Properties predicted by machine learning for possibly hypothetical materials

hexagonal Ta2Co3Al (space group P6_3/mmc, no. 194) was studied in ML-r²SCAN, where its second-order elastic constant C12 equals 140 GPa.
Within ML-r²SCAN+rVV10, monoclinic C8H20Br4Th2Ge (space group P2_1/c, no. 14) is found to have a second-order elastic constant C12 of 11 GPa.
monoclinic HfZr5N3 (space group C2/m, no. 12) was studied in ML-r²SCAN, where its second-order elastic constant C12 equals 106 GPa.
rhombohedral Hf5CoSb3 (space group R-3m, no. 166) was studied in ML-r²SCAN, where its second-order elastic constant C12 equals 92 GPa.
tetragonal Y5PtSn4 (space group P4/mmm, no. 123) was studied in ML-r²SCAN, where its second-order elastic constant C12 equals 56 GPa.
Within ML-r²SCAN, orthorhombic ScTaPt2Sn2 (space group Pmn2_1, no. 31) is found to have a second-order elastic constant C12 of 102 GPa.
tetragonal Zr6ZnAl (space group P4/mmm, no. 123) was studied in ML-r²SCAN, where its second-order elastic constant C12 equals 76 GPa.
cubic Ca2TiIrO6 (space group Fm-3m, no. 225) was studied in ML-r²SCAN, where its second-order elastic constant C12 equals 123 GPa.
Within ML-r²SCAN+U, monoclinic SrLi3Fe6Co7F34 (space group P2_1/m, no. 11) is found to have a second-order elastic constant C12 of 64 GPa.
Within ML-r²SCAN, triclinic Ca3Ru3GeAs2 (space group P1, no. 1) is found to have a second-order elastic constant C12 of 60 GPa.
Within ML-r²SCAN, trigonal YAgF4 (space group P3, no. 143) is found to have a second-order elastic constant C12 of 76 GPa.
monoclinic La4Zr3Ti3S18 (space group P2/m, no. 10) was studied in ML-r²SCAN, where its second-order elastic constant C12 equals 37 GPa.
Within ML-r²SCAN, Y2Mg2Co (space group P-3) is found to have a second-order elastic constant C12 of 31 GPa.
PrZn13 (space group Fm-3c) was studied in ML-r²SCAN, where its second-order elastic constant C12 equals 60 GPa.
Within ML-r²SCAN, Pt2MnSi (space group Pnma) is found to have a second-order elastic constant C12 of 149 GPa.
monoclinic C9H8CrN4O3 (space group C2/c, no. 15) was studied in ML-r²SCAN+rVV10, where its second-order elastic constant C12 equals 11 GPa.